Surrogate-model predictions

ML-estimated r2SCAN+rVV10 run on HfTe2(0001) [P-3m1]/Ru(10-10) [P6_3/mmc] stack finished: work of separation W_sep = 1.55 J m⁻²
ML-estimated r2SCAN+rVV10 run on Hf2Ge(112) [I4/mcm]/B6As(01-12) [R-3m] stack (remark: this method failed a lab check: work of separation) finished: work of separation W_sep = 3.6 J m⁻²
ML-estimated r2SCAN+rVV10 run on AgGaTe2(110) [I-42d]/Mg2Si(110) [Fm-3m] stack finished: work of separation W_sep = 1.37 J m⁻²
ML-estimated r2SCAN+rVV10 run on P42/n Zr3Si(100) on P4mm BaTiO3(100) (remark: this method failed a lab check: work of separation) finished: work of separation W_sep = 2.97 J m⁻²
ML-estimated r2SCAN+rVV10 run on BaMoO3(100) [Pm-3m]/Pt3Te4(0001) [R-3m] stack finished: work of separation W_sep = 0.98 J m⁻²
ML-estimated r2SCAN+rVV10 run on Co(111) [Fm-3m]/Xe(110) [Fm-3m] stack (remark: this method failed a lab check: work of separation) finished: work of separation W_sep = 0.28 J m⁻²
ML-estimated r2SCAN+rVV10 run on Ni(111) on a PbF2(110) substrate (remark: this method failed a lab check: a work of adhesion's change between two substrates) finished: work of separation W_sep = 0.74 J m⁻²
ML-estimated r2SCAN+rVV10 run on Cu(110) [Fm-3m]/ScSb(100) [Fm-3m] stack finished: work of separation W_sep = 1.85 J m⁻²
ML-estimated r2SCAN+rVV10 run on Im-3m W(110) on Cmcm FeAl6(001) finished: work of separation W_sep = 4.42 J m⁻²
ML-estimated r2SCAN+rVV10 run on NdTe(100) [Fm-3m]/Ba2PdF6(100) [Cmce] stack (remark: this method failed a lab check: work of separation) finished: work of separation W_sep = 1.51 J m⁻²
ML-estimated r2SCAN+rVV10 run on NiSb(0001) [P6_3/mmc]/Ni3C(01-12) [R-3c] stack finished: work of separation W_sep = 4.03 J m⁻²
ML-estimated r2SCAN+rVV10 run on Pt3Sn(111) on Mo2N(001) (anti-anatase structure) (remark: this method has passed no lab check, and failed one on pairs that react) finished: work of separation W_sep = 3.18 J m⁻²
ML-estimated r2SCAN+rVV10 run on Sc(0001) on an OsB2(110) substrate (remark: this method has passed no lab check, and failed one on pairs that react) finished: work of separation W_sep = 4.73 J m⁻²
ML-estimated r2SCAN+rVV10 run on Ag(111) [Fm-3m]/TiAlN2(001) [P4/mmm] [rock salt (100)] stack finished: work of separation W_sep = 1.77 J m⁻²
ML-estimated r2SCAN+rVV10 run on PtSe2(0001) [P-3m1]/BAs(111)A [F-43m] stack (remark: this method failed a lab check: work of separation) finished: work of separation W_sep = 0.92 J m⁻²
ML-estimated r2SCAN+rVV10 run on MgB2(10-11) [P6/mmm]/Sn(110) [I4_1/amd] stack finished: work of separation W_sep = 1.44 J m⁻²
ML-estimated r2SCAN+rVV10 run on YSi2(001) [I4_1/amd]/LaSF(001) [P4/nmm] stack (remark: this method failed a lab check: work of separation) finished: work of separation W_sep = 1.05 J m⁻²
ML-estimated r2SCAN+rVV10 run on YSi2(10-10) [P6/mmm]/SiGe(110) [F-43m] stack (remark: this method failed a lab check: work of separation) finished: work of separation W_sep = 1.48 J m⁻²
ML-estimated r2SCAN+rVV10 run on Pnma Nb2C(100) on Immm LiC(112) (remark: this method failed a lab check: work of separation) finished: work of separation W_sep = 1.96 J m⁻²
ML-estimated r2SCAN+rVV10 run on ZrOS(100) [P2_13]/ZnAl2Se4(100) [I-4] stack finished: work of separation W_sep = 1.35 J m⁻²
ML-estimated r2SCAN+rVV10 run on P-6m2 LiPd(0001) on I4/mmm Na4OI2(001) (remark: this method failed a lab check: work of separation) finished: work of separation W_sep = 0.47 J m⁻²
ML-estimated r2SCAN+rVV10 run on Cmcm TaB(010) on Fm-3m NbC(100) finished: work of separation W_sep = 6.18 J m⁻²
ML-estimated r2SCAN+rVV10 run on Hf(0001) on LaAlO3(11−20) (rhombohedral perovskite structure) (remark: this method failed a lab check: a work of adhesion's change between two substrates) finished: work of separation W_sep = 2.3 J m⁻²
ML-estimated r2SCAN+rVV10 run on Pt2Si(112) [I4/mmm]/ZnS(100) [F-43m] stack (remark: this method failed a lab check: work of separation) finished: work of separation W_sep = 1.21 J m⁻²